crystal & symmetry & system & method & result \\
\hline
Si2SSe2 & P21/c & (010) surface & an ML model of the study of adsorption in HSE06+D4 (starting from r²SCAN's structures) & adsorption energy of O by HSE06+D4 1.21 eV \\
Tl$_{5}$Pt$_{3}$ & No. 65 & (221) surface & ML-RPBE & adsorption energy of COOH by RPBE -0.33 eV \\
AlCu$_{2}$Dy$_{2}$ & No. 127 & (201) surface & ML-BEEF-vdW, on RPBE's structures & adsorption energy of OH by BEEF-vdW -1.99 eV \\
TiMg$_{3}$O$_{3}$N & No. 123 & (001) surface & ML-r2SCAN meta-GGA & adsorption energy of F by r2SCAN -2.33 eV \\
CuCr$_{3}$Al$_{9}$Nb$_{16}$Li$_{3}$ & No. 229 & (211) surface & an ML model of the study of adsorption in HSE06+D4 (starting from r²SCAN's structures) & adsorption energy of S by HSE06+D4 -3.64 eV \\
inverse Heusler NiFe$_{2}$Si & - & (110) surface & ML-RPBE & adsorption energy of OH by RPBE -0.22 eV \\
Nb2Ni3 & Immm & (110) surface & an ML model of the study of adsorption in HSE06+D4 (starting from r²SCAN's structures) & adsorption energy of H by HSE06+D4 -1.11 eV \\
Sr$_{5}$N$_{3}$ & No. 63 & (310) surface & ML-RPBE & adsorption energy of N by RPBE -0.01 eV \\
ZrURb$_{2}$O$_{6}$ & No. 225 & (110) surface & ML-RPBE & adsorption energy of O by RPBE 2.68 eV \\
Pt$_{2}$BaO$_{3}$ & No. 40 & (010) surface & an ML model of the study of adsorption in HSE06 (starting from r²SCAN's structures) & adsorption energy of CO by HSE06 -1.71 eV \\
V$_{3}$Y$_{2}$Ge$_{4}$ & No. 14 & (102) surface & an ML model of the study of adsorption in HSE06+D4 (starting from r²SCAN's structures) & adsorption energy of F by HSE06+D4 -2.64 eV \\
Hf3Ti5N8 & R-3m & (01-12) surface & ML-BEEF-vdW, on RPBE's structures & adsorption energy of HCOO by BEEF-vdW -2.78 eV \\